{"compound": "Zr", "space_group": "No. 194", "system": "dilute Si impurity", "method": "ML-DFT (r2SCAN)", "dissolution energy from the elemental solute [eV]": -0.98}